{"formula": "Y5FrO8", "sg": "I-4", "xc": "ML-r2SCAN meta-GGA", "hole Frohlich coupling": 6.5}
{"formula": "ZrGeH2I2O2", "sg": "Amm2", "xc": "ML-HSE06 hybrid DFT", "electronic polarisability [Å³ per formula unit]": 20.8}